Machine-learning estimates, not calculations

Crystal; Symmetry; System; Method; Remark; Transition level below conduction band (-1/-2) [eV]
HfO2; Pca21; Be on Hf's site next to W on Hf's site; ML-predicted HSE06 hybrid DFT; shallow levels aren't counted; 2.12